Mg3Ga4Rh (Pmma) / ML-r²SCAN / reflectivity at the dip: 61.7 %
C14H12MnTa4O5S2 (C2/c) / ML-r2SCAN+rVV10 / energy separation ΔE to the next valence band: 0.016 eV